Estimates, from a fitted model

For each compound: ML-estimated highest optical mode frequency [cm⁻¹]; ML-estimated thermal expansion coefficient [10⁻⁶/K]; ML-estimated bulk modulus B [gigapascals]; ML-estimated Youngs modulus [GPa]; ML-estimated enthalpy of formation [eV/atom]
SbH4IO4: 3146 23.7 24 31.4 -1.02
C2/c Cs2MoBr4: 238 33.9 10 13.2 -1.53
Cs2AgYbF6: 470 17.7 46 53 -3.20
ZrTe2O8: 906 4.9 130 200 -1.79
KGaH11C6N9: 3224 26.3 14 19.6 -0.05
Co2Ga2S5: 445 12.6 53 72 -0.75
K3Ti2Pd2SeF13: 640 20.2 39 44.2 -2.79
La2Mn0.94Fe0.06NiO6Pb0.1: 660 10.9 150 167 -2.78
O5WC6: 2166 12.8 18 26.0 -0.57
Y2.9Er0.1Bi5S12: 309 12.7 49 63 -1.06
LiF0.56Cl0.44: 325 37.7 50 78 -2.70
Ce0.9Eu0.1O1.925: 532 11.0 190 206 -3.77
NiAsO1.51Se1.49: 606 13.7 42 61 -0.72
Sm2MnCuO6: 634 10.2 160 171 -2.72
Fe3Sn2Te6: 219 15.1 31 41.1 -0.22
Mg2As0.79P1.21O7: 1214 7.2 110 157 -2.62
Nd0.28Gd0.72AlO3: 776 8.5 200 291 -3.71
Ca5Fe3F19: 607 11.9 63 80 -3.47
FeVWO7: 1012 2.4 80 84 -2.09
CaPt0.29Ir0.71O3: 687 9.6 160 163 -1.90
R-3m EuAg4P2: 269 18.6 66 66 -0.39
YbInO3: 628 7.6 170 180 -2.86
In0.57Ga0.43As: 253 5.9 64 85 -0.33
CuPdBr3F21: 747 29.2 13 20.4 -1.21
NbS0.19Se1.81: 354 11.4 52 71 -0.99
Tl3P5O14: 1245 18.3 32 45.8 -2.14
Rb3SbO8: 832 37.4 32 35.3 -1.20
Nb2PO6: 1092 6.7 100 147 -2.73
K2CdAs2O7: 895 17.3 52 65 -1.78
GaSb0.05As0.95: 270 6.1 72 109 -0.39
PrAl3SeBr10: 443 24.8 13 15.6 -1.55
Sn0.71In0.29S: 286 14.4 38 47.7 -0.56